{"formula": "LaMo5ReSe2S6", "sg": "P1", "case": "Fe on La's site", "xc": "ML-r2SCAN+rVV10 with HSE06 band edges", "remark": "further charges may be stable", "charge-state transition level (0/-1) referenced to the VBM [eV]": 0.5}
{"formula": "tetragonal Au2CuMg", "sg": "P4/mmm", "xc": "ML-HSE", "predicted Eg [eV]": 0.0}
{"formula": "tetragonal O2SbTm2", "sg": "I4/mmm", "case": "oxygen vacancy (V_O) diffusion, path: the easiest", "xc": "ML-r2SCAN on a learned potential's paths", "migration barrier [eV]": 1.0}
{"formula": "Sn6H2Cl3NO2", "sg": "P-1", "xc": "ML-HSE", "predicted Eg [eV]": 2.1}
{"formula": "orthorhombic Ca3Ge2Pt3Si4", "sg": "Cmcm", "xc": "ML-r²SCAN", "predicted Eg [eV]": 0.0}
{"formula": "Al2O3(0001) [R-3c] covered by Ag2SeO4(011) [Fddd], coincidence cell 2", "xc": "ML-r2SCAN+rVV10 with HSE06 band edges", "valence band discontinuity ΔEv (positive if higher in the film) [eV]": 0.6}
{"formula": "triclinic Mo2O8Si", "sg": "P-1", "xc": "ML-PBEsol+U", "static dielectric constant κ": 13}
{"formula": "trigonal La2MgS6", "sg": "P3", "case": "magnesium-site aluminum, in the growth limit that most favours this defect", "xc": "ML-r2SCAN+rVV10 with HSE06 band edges", "remark": "further charges may be stable", "formation energy for EF in the middle of the band gap [eV]": 0.8}
{"formula": "NbP(101) [I4_1md]/Sr2PdO3(001) [Immm]", "xc": "ML-r2SCAN+rVV10 with HSE06 band edges", "remark": "this method failed a lab check", "Schottky barrier height for electrons [eV]": 0.5}
{"formula": "(0001)-oriented hexagonal RuSb3Ti5 surface", "sg": "P6_3/mcm", "xc": "ML-r²SCAN", "vacuum work function [eV]": 3.5}
{"formula": "TiRh3–GaSb(110) interface", "xc": "ML-r²SCAN", "interfacial energy [J/m2]": 0.3}
{"formula": "interface between CuAu(101) and NaF(001) (rock salt structure)", "xc": "ML-r2SCAN+rVV10 with HSE06 band edges", "Schottky barrier height for electrons [eV]": 4.4}